According to ML-r2SCAN+rVV10, V(110) on Al-ended V2AlC(0001) (211 MAX structure) (remark: this method failed a lab check) has a work of separation of 4.42 J/m².